{"formula": "Ni10CoGeAs10", "sg": "R-3, rhombohedral", "xc": "ML-r²SCAN", "plasma frequency [eV]": 3.4}
{"formula": "Y2TeSe6", "sg": "C2/m, monoclinic", "xc": "ML-r2SCAN+rVV10", "predicted bandgap [eV]": 0.4}
{"formula": "Mg2As3", "sg": "C2/m, monoclinic", "xc": "ML-r²SCAN", "shear modulus [GPa]": 28}
{"formula": "Cs3Rh2Br9", "sg": "P-3m1", "case": "(11-20) surface", "xc": "ML-r²SCAN", "IP [eV]": 6.0}
{"formula": "ScRu in contact with AlGaAs2(110)", "xc": "ML-r2SCAN with HSE06 band edges", "remark": "this method failed a lab check", "electron barrier height [eV]": 0.7}
{"formula": "Ti3SiC2 in contact with InAlAs2(001)", "xc": "ML-r2SCAN with HSE06 band edges", "remark": "this method failed a lab check", "electron barrier height [eV]": 0.4}
{"formula": "TlErRb7P7Se16", "sg": "P21, monoclinic", "xc": "ML-r2SCAN+rVV10", "shear modulus [GPa]": 8}
{"formula": "Ti2Al6Be8Mg3N16", "sg": "P-3m1, trigonal", "xc": "ML-HSE06 with spin-orbit coupling where it matters, over all directions", "electron band mass [m0]": 0.9}
{"formula": "SnGaCuSe4", "sg": "I-4, tetragonal", "xc": "ML-r2SCAN+rVV10", "shear modulus [GPa]": 23}
{"formula": "HfO2(100) (Pca21) covered by PtSe2(0001) (P-3m1), coincidence cell 2", "xc": "ML-r2SCAN+rVV10 with HSE06 band edges", "remark": "this method failed a lab check", "electron barrier height [eV]": 2.5}
{"formula": "SrHf2Al9NiPd12", "sg": "I-42d", "xc": "ML-r²SCAN", "bulk modulus K [GPa]": 135}
{"formula": "Al2PdTm", "sg": "Cmcm, orthorhombic", "xc": "ML-r²SCAN", "enthalpy of formation [eV/atom]": -0.9}
{"formula": "a-ITZO (Zn:In:Sn = 52:31:17)", "xc": "ML-r2SCAN+rVV10", "remark": "a learned potential made the glass", "mass density ρm [g/cc]": 6.3}
{"formula": "Au3Cu3Al4S18", "sg": "P21/m, monoclinic", "case": "S_{Au}", "xc": "ML-r2SCAN with HSE06 band edges", "remark": "further charges may be stable", "donor level (+/0) above Ev [eV]": 0.6}
{"formula": "monolayer PtSe2 on Ti(10-10)", "xc": "ML-r2SCAN+rVV10 with HSE06 band edges", "remark": "this method failed a lab check", "electron barrier height [eV]": 1.8}
{"formula": "a-Si23.5Al8.7Zn4O63.9", "xc": "ML-r2SCAN+rVV10", "remark": "a learned potential made the glass", "mass density ρm [g/cc]": 2.6}